Rough figures, taken from calculations and perturbed at random.

We report the approximate r2SCAN (Ansatz, on VASP's structure) segregation energy from the bulk for a-Ti₀.₅₀Si₀.₅₀/Si (contact sample 6, dopant: B_Si, plane 4, site 3, NN: 4 Si) as -0.54 eV.
Using approximate r²SCAN, we find that the energy relative to the main interface site (in place of Ge, in the interior of Ge) for Cu as an interstitial at the interface of GaAs on Ge(001) (1.55×10¹⁴ per cm²) (remark: another sort of site lies lower) is about -0.42 eV.
Note on the Td-MoTe₂/monolayer SnSe contact: unrelaxed work of separation with approximate r2SCAN+rVV10 is 0.0 J/m².
The approximate r2SCAN+rVV10 with HSE06 band edges functional places the conduction offset (film less substrate) for tetragonal PbTiO₃(100)/cubic GaP(110) at about 0.09 eV.
If approximate r²SCAN is used for diffusion of the Mn_Ag-Va_Ag complex in Ag, the resulting activation energy of diffusion is about 0.9 eV.
The approximate r2SCAN+rVV10 with HSE06 band edges functional places the hole barrier from the lower sheet into the upper for a WTeSe/Bi₂Se₃ heterobilayer (remark: unreliable, as it has next to no gap; this method failed a lab check: barrier for holes) at -0.57 eV.
For Bᵢ migration in HfO₂ (P2₁/c, monoclinic, q=+3), the migration barrier (along [0 0 1]) expected from approximate r²SCAN is about 0.0 eV.
Density functional theory with approximate r²SCAN puts the partition energy (inside In0.25Ga0.75N less inside GaN) for S_N at the In₀.₂₅Ga₀.₇₅N/GaN(0001) interface (2.85×10¹⁴ per cm²) at about -0.36 eV.
In the approximate HSE06 description of the Hf–Hf complex (HfAl–HfAl) in AlN, the transition level above valence band (+1/0) is about 4.07 eV.
System: diffusion of the Y_Sc-Va_Sc complex in Sc₂O₃ (Ia3̄, bixbyite, q=-3); functional: approximate r²SCAN; top of the highest hop in which the guest moves: 2.6 eV.
The approximate r2SCAN+rVV10 with HSE06 band edges functional places the electron barrier for a hexagonal PdTe(101̄0) contact to hexagonal BaAgP(101̄0) (remark: this method failed a lab check: a barrier's change between two metals on one substrate) at 0.86 eV.
This section concerns Ta in Co at 700 K, whose free energy of segregation to grain boundaries in approximate r²SCAN is about -0.3 eV.
The segregation energy (from the interior of Si) that approximate r²SCAN assigns to C in place of Si at the interface of GaP on Si(001) (1.69×10¹⁴ per cm²) is about -0.4 eV.
The predicted segregation energy (from the interior of Si) for H as an interstitial at the interface of Si0.5Ge0.5 on Si(110) (0.6×10¹⁴ per cm²) (remark: the alloy is an ordered stand-in), using approximate r²SCAN, is -0.01 eV.
As for Hf on In's site next to Zn on In's site in bixbyite In2O3 (Ia-3), the binding energy (positive if they attract) (between neutral defects) with approximate HSE06 comes out at about 1.78 eV.
For the binding energy (positive if they attract) (Ta_Hf(+1) + Y_Hf(0) → Ta_Hf–Y_Hf(+1)) for the Ta–Y complex (TaHf–YHf) in ordered Hf₀.₅Zr₀.₅O₂ (Pc, an ordered alloy), the approximate HSE06 value is -0.05 eV.
For reference, the approximate r2SCAN+rVV10 work of separation for an Au(001)/MoSi-terminated Mo₅Si₃(110) stack is 3.6 J/m².
